Machine-learning estimates, not calculations

1. Pnma NiGe(101) on P-3m1 Ti2O(0001): ML-estimated r²SCAN+rVV10 work of interfacial separation 4.36 J m⁻²
2. YbHg(100) on an Ir2Si(010) substrate: ML-estimated r²SCAN+rVV10 work of interfacial separation 3.34 J m⁻²
3. Im-3m Fe(110) on Pmmn Ag3Sn(001): ML-estimated r²SCAN+rVV10 work of interfacial separation 2.67 J m⁻²
4. Pm-3m YMg(100) on Fd-3m Si(100): ML-estimated r²SCAN+rVV10 (remark: this method failed a lab check: work of separation) work of interfacial separation 4.42 J m⁻²
5. Mo3B2(110) on a BaMg2Sb2(0001) substrate: ML-estimated r²SCAN+rVV10 (remark: this method failed a lab check: work of separation) work of interfacial separation 1.94 J m⁻²
6. Pm-3m ThRh3(100) on Cmcm AgCuS(001): ML-estimated r²SCAN+rVV10 (remark: this method failed a lab check: work of separation) work of interfacial separation 3.2 J m⁻²
7. R-3 ZnTiO3(0001) on R-3m TlSbTe2(0001): ML-estimated r²SCAN+rVV10 work of interfacial separation 0.36 J m⁻²
8. TiB(001) on a Zr3Al3C5(0001) substrate: ML-estimated r²SCAN+rVV10 work of interfacial separation 3.26 J m⁻²
9. Ta2Si(211) on a WB(001) substrate: ML-estimated r²SCAN+rVV10 work of interfacial separation 4.76 J m⁻²
10. YPt3(111) on an Ac(110) substrate: ML-estimated r²SCAN+rVV10 work of interfacial separation 2.84 J m⁻²
11. TaS3(10-2) on a LiPd(10-10) substrate: ML-estimated r²SCAN+rVV10 work of interfacial separation 1.25 J m⁻²
12. ZrC(100) on a MgPSe3(0001) substrate: ML-estimated r²SCAN+rVV10 (remark: this method failed a lab check: work of separation) work of interfacial separation 0.6 J m⁻²
13. Cmcm ZrSi2(021) on P63/mmc Os(10-11): ML-estimated r²SCAN+rVV10 work of interfacial separation 5.03 J m⁻²
14. Cu3Al(001) on a hexagonal Co(0001) substrate: ML-estimated r²SCAN+rVV10 work of interfacial separation 3.78 J m⁻²
15. I4/mmm CaO2(001) on R-3m ScAlCO(01-12): ML-estimated r²SCAN+rVV10 work of interfacial separation 2.17 J m⁻²
16. Pm-3m ErMg(110) on Cmcm V2B3(010): ML-estimated r²SCAN+rVV10 work of interfacial separation 3.24 J m⁻²